Machine-learning estimates, not calculations

monoclinic HfO2, nearest-neighbor pair of substitutional magnesium on the hafnium sublattice and potassium replacing a hafnium atom | ML-estimated HSE06 | reaction energy gain for K_Hf(-2) + Mg_Hf(-2) → K_Hf–Mg_Hf(-4): 0.24 eV
3C-SiC, Al_Si-Al_Si complex | ML-HSE06 | association energy for Al_Si(0) + Al_Si(0) → Al_Si–Al_Si(0): 0.17 eV
θ-Al2O3, Ge substituting for Al as a nearest neighbour of an extra Mn atom between lattice sites | estimated HSE06 | energy released by the reaction Ge_Al(+1) + Mn_i(0) → Ge_Al–Mn_i(+1): 0.33 eV